- CsInSiS4 in I-4, tetragonal, at 300 K: ML-r²SCAN+rVV10 percentage contribution of four-phonon processes to the scattering of heat-carrying phonons 21.3
- K2CoCl4 in P4/mmm, tetragonal, at 300 K: ML-r²SCAN+rVV10 percentage contribution of four-phonon processes to the scattering of heat-carrying phonons 19.1
- MgAl4InCuSeO8 in R3m, rhombohedral, at 300 K: ML-r²SCAN percentage contribution of four-phonon processes to the scattering of heat-carrying phonons 6.6
- MgI2 in P-3m1, at 300 K: ML-r²SCAN+rVV10 percentage contribution of four-phonon processes to the scattering of heat-carrying phonons 9.7
- SrH(OH) in P4/nmm, tetragonal, at 300 K: ML-r²SCAN percentage contribution of four-phonon processes to the scattering of heat-carrying phonons 20.1
- Zn5In3Hg4P3S9 in P1, triclinic, at 300 K: ML-r²SCAN+rVV10 percentage contribution of four-phonon processes to the scattering of heat-carrying phonons 28.5
- KAlCu2Se4 in C2/m, monoclinic, at 300 K: ML-r²SCAN percentage contribution of four-phonon processes to the scattering of heat-carrying phonons 17.3
- LaHgO2 in Immm, orthorhombic, at 300 K: ML-r²SCAN percentage contribution of four-phonon processes to the scattering of heat-carrying phonons 10.5